Surrogate-model predictions

surrogate HSE06 hybrid DFT gives Cl on O's site next to Sn on Zr's site in monoclinic ZrO2 (P21/c) (remark: shallow levels aren't counted) an Ec − ε(+4/+3) of 5.2 eV. surrogate HSE06 hybrid DFT predicts that an yttrium dopant on an aluminum site complexed with a zirconium dopant on an aluminum site in theta-Al2O3 (remark: shallow levels aren't counted) has an Ec − ε(+1/0) of 1.35 eV.